a-Ga0.47In0.25Sn0.17Zn0.11O1.53 by ML-r2SCAN+rVV10 (remark: a learned potential made the glass) -> mean cationic coordination number ⟨CN⟩ 5.1
NaCu2H3Se2O10 (C2/m) by ML-r2SCAN+U -> predicted min. direct gap 2.3 eV
Y4AuTeS2 (P2/m) by ML-r2SCAN -> V/N 24 A^3/atom
nickel(III) chloride (I4/mmm) by ML-r2SCAN -> lowest unscreened intraband plasma energy over electric-field directions 1.1 eV
Li3LuBr6 (C2) by ML-r2SCAN+rVV10 shifted to the HSE06 gap -> direct optical absorption onset E_onset at 10 μm⁻¹ 6.1 eV
Pt2ZnAl7 (P-4m2) by ML-r2SCAN -> solar energy absorption of an opaque layer 31 %
Sr3(PO4)2 (Amm2) by ML-r2SCAN -> m*h,∥c 4 m₀
Zr8B3Rh6C6 (I4mm) by ML-r2SCAN -> largest principal value of ωp 3.4 eV